CuZn(110) bonded to NaF(110) | ML-r2SCAN+rVV10 with HSE06 band edges | Schottky barrier to the conduction band 3.4 eV
W(110) bonded to ZnTiO3(10−14) | ML-r2SCAN+rVV10 with HSE06 band edges | Schottky barrier to the conduction band 1.2 eV
Ni(111) bonded to YAlO3(001) | ML-r2SCAN+rVV10 with HSE06 band edges | Schottky barrier to the conduction band 3.5 eV
Ir(001) on LaGaO3(010) (orthorhombic perovskite structure) | ML-r2SCAN+rVV10 with HSE06 band edges | Schottky barrier to the conduction band 2.9 eV
AgMg(110) bonded to GaPO4(01−12) | ML-r2SCAN+rVV10 with HSE06 band edges | Schottky barrier to the conduction band 2.0 eV
In(101) bonded to MgWO4(−111) | ML-r2SCAN+rVV10 with HSE06 band edges | Schottky barrier to the conduction band 0.5 eV
Zn(0001) on C(111) (diamond structure) | ML-r2SCAN+rVV10 with HSE06 band edges | Schottky barrier to the conduction band 3.7 eV
AgMg(110) bonded to SrHfO3(001) | ML-r2SCAN+rVV10 with HSE06 band edges | Schottky barrier to the conduction band 1.6 eV